Machine-learning estimates

At the ML-r2SCAN level, Ni$_8$Zn$_3$GeSi$_{12}$ [#1] shows a ħω_p of 4.3 eV.
At the ML-r2SCAN level, BaMgRh [P4/nmm] shows a ħω_p of 3.4 eV.
At the ML-r2SCAN level, Ca$_7$Y$_5$Ni$_7$P$_7$N$_{11}$ [#129] shows a ħω_p of 2.2 eV.
At the ML-r2SCAN level, LaSc [#63] shows a ħω_p of 2.9 eV.
At the ML-r2SCAN level, Y$_2$Au$_3$Ga$_5$ [#36] shows a ħω_p of 3.6 eV.
According to ML-r2SCAN, CaZn$_2$Rh$_9$ [#166] has a ħω_p of 3.9 eV.
According to ML-r2SCAN, Ca$_2$Mg$_3$Cu$_9$ [#21] has a ħω_p of 5.3 eV.
At the ML-r2SCAN level, Zr4CSe5 [C2/m] shows a ħω_p of 2.7 eV.